Surrogate-model predictions

surrogate r²SCAN+rVV10 run on Im-3m Fe(110) on Pnma SrIn2O4(001) (remark: this method failed a lab check: work of separation) finished: work of separation = 1.81 J/m²
surrogate r²SCAN+rVV10 run on Cmcm Zr3AlN(021) on a P4/nmm HfSiS(001) substrate finished: work of separation = 1.93 J/m²
surrogate r²SCAN+rVV10 run on Fd-3m TiW(111) [bcc (111)] on an I4/mmm Ca4As2O(101) substrate (remark: this method failed a lab check: work of separation) finished: work of separation = 1.91 J/m²
surrogate r²SCAN+rVV10 run on P6/mmm YSi2(11-20) on I-42d MgGeAs2(110) (remark: this method failed a lab check: work of separation) finished: work of separation = 0.85 J/m²
surrogate r²SCAN+rVV10 run on Pnma Co2Si(001) on a Cmc2_1 Si2N2O(110) substrate (remark: this method failed a lab check: work of separation) finished: work of separation = 1.99 J/m²
surrogate r²SCAN+rVV10 run on Fm-3m PaAs(100) on a P6_3mc BeO(11-20) substrate (remark: this method failed a lab check: work of separation) finished: work of separation = 0.58 J/m²
surrogate r²SCAN+rVV10 run on R-3m GeSb2Te4(0001) on a Cc Cu2SiS3(010) substrate finished: work of separation = 0.27 J/m²
surrogate r²SCAN+rVV10 run on R-3m GaGeTe(0001) on R-3m Cs2O(0001) finished: work of separation = 0.31 J/m²
surrogate r²SCAN+rVV10 run on Fd-3m ZrW2(100) on a R-3 CaSnO3(10-14) substrate (remark: this method failed a lab check: work of separation) finished: work of separation = 2.72 J/m²
surrogate r²SCAN+rVV10 run on Pd(111) deposited on Si-terminated RuSi(111) (remark: this method has passed no lab check, and failed one on pairs that react) finished: work of separation = 4.29 J/m²
surrogate r²SCAN+rVV10 run on La(001) deposited on B-terminated YB2(0001) (remark: this method has passed no lab check, and failed one on pairs that react) finished: work of separation = 4.46 J/m²
surrogate r²SCAN+rVV10 run on P6/mmm YSi2(11-20) on P-31m InSiTe3(0001) (remark: this method failed a lab check: work of separation) finished: work of separation = 0.71 J/m²
surrogate r²SCAN+rVV10 run on Ta(110) on Ta2Si(101) (CuAl2 structure) (remark: this method has passed no lab check, and failed one on pairs that react) finished: work of separation = 4.43 J/m²
surrogate r²SCAN+rVV10 run on R-3m NiCl2(0001) on P-43m Cu3VS4(110) finished: work of separation = 0.27 J/m²
surrogate r²SCAN+rVV10 run on CuPd(110) deposited on SnO(001) (remark: this method failed a lab check: a work of adhesion's change between two substrates) finished: work of separation = 1.81 J/m²
surrogate r²SCAN+rVV10 run on Cmcm HfSi2(010) on a P-3c1 Mg4Ta2O9(0001) substrate (remark: this method failed a lab check: work of separation) finished: work of separation = 1.04 J/m²